Estimates, from a fitted model

# ML-estimated Debye temperature [K]; ML-estimated incompressibility [GPa]; ML-estimated heat conductivity [W/mK]
Tm$_5$AlIn$_3$ [#193] | 212 67 6.2
CuI0.9Br0.1 | 168 37.5 1.03
Cr4Ge2O | 398 139 3.00
Zr$_2$Fe$_{0.17}$Ni$_{0.83}$ | 224 108 6.5
NbRePb | 208 145 9.5
Ge$_6$S$_{21}$As$_2$ | 222 14.8 1.82
YbGa0.94Mn0.06Ge | 239 68 5.9
K$_2$Hf$_2$Sn$_3$HgSe$_{12}$ | 161 23.9 0.55
Zr$_{1.2}$Ge$_2$Sn$_{1.8}$ | 323 94 22.4
Mn$_3$SiAu | 329 113 9.6
Ti2SO | 510 160 7.3
ZrV$_6$Sn$_6$ | 403 127 3.59
Hf3Pd3Sb4 [I-43d] | 257 121 2.37
In5As3O3 | 212 58 3.37
BaCo1.88Zn0.12P2 | 365 83 17.8
Li$_{12}$Sb$_4$S$_{13}$ | 275 26.9 1.20